# A fitted model's guesses for known or invented materials (not simulated directly)

[ML-DFT (r2SCAN)] GaMn2YC in Cmcm, (011)-oriented surface: E_vac − EF = 3.6 eV